Nb7Mo2O9 (space group P4/mmm) / ML-r²SCAN / intrinsic resistivity at 300 K: 36.6 uOhm cm
Ba4 Co1 Mg1 (space group Pmma) / ML-PBEsol / intrinsic resistivity at 300 K: 120 uOhm cm
B4 Co1 Nb1 (space group Pbam) / ML-PBEsol / intrinsic resistivity at 300 K: 29.6 uOhm cm
Nb6 Se9 Zn4 Zr3 (space group R-3) / ML-r²SCAN / intrinsic resistivity at 300 K: 141 uOhm cm
YFe2Al2C (space group P4/mmm) / ML-PBEsol + SOC / intrinsic resistivity at 300 K: 44.0 uOhm cm
Ba2 Ca1 Mg3 (space group P4/mmm) / ML-r²SCAN / intrinsic resistivity at 300 K: 34.7 uOhm cm
Gd2 Ir3 Si1 (space group R-3m) / ML-PBEsol / intrinsic resistivity at 300 K: 38.0 uOhm cm
Ge1 Lu2 Tc3 (space group P63/mmc) / ML-r²SCAN / intrinsic resistivity at 300 K: 40.9 uOhm cm
B4 Re1 Si1 Ti2 (space group P4/mmm) / ML-PBEsol + SOC / intrinsic resistivity at 300 K: 20.8 uOhm cm
C2 Pb7 Rh1 Sn1 V1 (space group I4/mmm) / ML-r²SCAN / intrinsic resistivity at 300 K: 66 uOhm cm
Ba3InSn2O9 (space group P-3m1) / ML-r²SCAN / intrinsic resistivity at 300 K: 64 uOhm cm
Ta2V4C5 (space group I4/mcm) / ML-r²SCAN / intrinsic resistivity at 300 K: 45.0 uOhm cm
Ca3La4In2O4 (space group Cmcm) / ML-PBEsol / intrinsic resistivity at 300 K: 89 uOhm cm
Rh1 Sc6 Zn3 (space group P21/m) / ML-r²SCAN / intrinsic resistivity at 300 K: 156 uOhm cm
Rh3 Zn1 (space group Imm2) / ML-r²SCAN / intrinsic resistivity at 300 K: 15.4 uOhm cm
BaPt2Bi2 (space group I4/mmm) / ML-PBEsol + SOC / intrinsic resistivity at 300 K: 50 uOhm cm